Estimated by a model fitted to DFT

crystal, theory, work per unit area to separate the interface into two free surfaces [J/m²]
tetragonal BaSrTi2O6(100) [perovskite (110)]/trigonal Si3N4(10-10) interface, ML-r2SCAN+rVV10, 2.37